ML estimates for known or invented materials (not first-principles results).

Crystal & Space group & Functional & Predicted E$_{gap}$ [eV] \\
\hline
ScNb$_7$Sn$_7$TeSe$_{32}$ & #38 & ML-HSE06 & 0.5 \\